crystal & method & remark & static k value \\
\hline
germanium-arsenic-selenium glass (43 at.% Ge, 18 at.% As and 39 at.% Se) & ML-DFT-r2SCAN & a learned potential made the glass & 18.2 \\
amorphous Zr36Al28C21B15 oxide & ML-DFT-r2SCAN & a learned potential made the glass & 11.7 \\
amorphous Zn58In27Se15 oxide & ML-DFT-r2SCAN & a learned potential made the glass & 13.6 \\
Pb24Hf17.4O58.7 glass & ML-DFT-r2SCAN & a learned potential made the glass & 21.2 \\
amorphous Sn41As17In42 & ML-DFT-r2SCAN & a learned potential made the glass & 28.3 \\
(Zr0.9Ge0.1)O2 glass & ML-DFT-r2SCAN & a learned potential made the glass & 22.2 \\
germanium-tellurium-sulfur glass (32 at.% Ge, 32 at.% Te and 36 at.% S) & ML-DFT-r2SCAN & a learned potential made the glass & 13.2 \\
Hf19.2La10.8B6.1O63.8 glass & ML-DFT-r2SCAN & a learned potential made the glass & 18.7 \\
Ge20.6Sc9.4Hf4.9O65.1 glass & ML-DFT-r2SCAN & a learned potential made the glass & 11.5 \\
amorphous In79Ge16Sn5 oxide & ML-DFT-r2SCAN & a learned potential made the glass & 15.0 \\
amorphous Zr49Ti21Ta20Sb10 oxide & ML-DFT-r2SCAN & a learned potential made the glass & 21.8 \\
amorphous Al56Sr44 oxide & ML-DFT-r2SCAN & a learned potential made the glass & 10.4 \\